Machine-learning estimates, not calculations

diamond cubic Si (Fd-3m), interstitial O next to interstitial vanadium (V, which isn't a vacancy) / ML-HSE06 / complex binding energy (O_i (q = 0) + vanadium_i (q = +2) → (O_i-vanadium_i) (q = +2), energy cost of separating the pair) 0.58 eV
wurtzite GaN (P63mc), Fe on Ga's site next to Ta on Ga's site / ML-HSE06 (remark: shallow levels aren't counted) / (+2/+1) defect level below the bottom of the conduction band 1.47 eV